Estimated by a model fitted to DFT

surrogate HSE06 predicts that Ba at a site normally held by Si and O substituting for Si side by side in silicon has a binding energy (Fermi level at the conduction band's bottom) of 3.03 eV. ML-HSE06 predicts that one Mg atom in place of a host Si atom adjacent to one O atom in place of a host Si atom in 4H-SiC has a complex binding energy for total charge +2 of 1.33 eV. estimated HSE06 predicts that the N_O-O_i pair in monoclinic ZrO2 has a neutral binding energy of 1.33 eV. ML-predicted HSE06 gives a complex of Zr replacing an In atom and a Cr atom at an interstitial site in cubic In2O3 a binding energy when E_F lies at mid-gap of -0.78 eV. estimated HSE06 predicts that the first-neighbour pair formed by Cu at a site normally held by Hf and the La_Zr substitutional defect in HfZrO4 (space group Pc) (an ordered alloy) has a binding energy (positive if they attract) (Cu_Hf(-2) + La_Zr(-1) → Cu_Hf–La_Zr(-3)) of 0.14 eV. surrogate HSE06 gives a complex of carbon in place of one oxygen atom and a C_i interstitial in beta-Ga2O3 a binding energy for all-neutral constituents of 2.53 eV. surrogate HSE06 gives a complex of Mn on the Hf site and interstitial N in monoclinic HfO2 a fixed-charge binding energy for Mn_Hf(-1) + N_i(+1) → Mn_Hf–N_i(0) of 1.56 eV. estimated HSE06 gives O occupying one N site directly beside Y occupying one Si site in β-Si3N4 a binding energy of the complex formed via O_N(-3) + Y_Si(-1) → O_N–Y_Si(-4) of -0.59 eV. ML-HSE06 gives one F atom in place of a host N atom with the S_N substitutional defect as its nearest neighbour in wurtzite GaN a complex binding energy for total charge +1 of 0.69 eV. ML-HSE06 predicts that a complex of substitutional La on the B site and N occupying one B site at nearest-neighbour separation in hexagonal BN has a binding energy evaluated at mid-gap of 1.46 eV. ML-estimated HSE06 gives interstitial F beside a F_i interstitial in diamond a E_B (neutral) of 0.4 eV. ML-estimated HSE06 gives As occupying one N site and a single Hf atom replacing Al on neighbouring sites in 2H-AlN an association energy for As_N(+1) + Hf_Al(+1) → As_N–Hf_Al(+2) of -0.45 eV. ML-estimated HSE06 gives the C_Al substitutional defect with the Li_i defect as its nearest neighbour in alpha-Al2O3 a binding energy (positive if they attract) (C_Al(+1) + Li_i(+1) → C_Al–Li_i(+2)) of 0.51 eV. estimated HSE06 predicts that the nearest-neighbour pair of Zn occupying one B site and Ge substituting for B in c-BAs has a binding energy of the neutral pair of 2.18 eV. ML-predicted HSE06 gives In on Ga's site next to P on Ga's site in ZB GaAs a binding energy (attraction positive) for In_Ga(0) + P_Ga(0) → In_Ga–P_Ga(0) of 0.15 eV. estimated HSE06 gives Fe occupying one Zn site directly beside a single Be atom replacing Zn in zinc-blende ZnS (space group F-43m) a binding energy evaluated at the conduction band's bottom of 0.09 eV.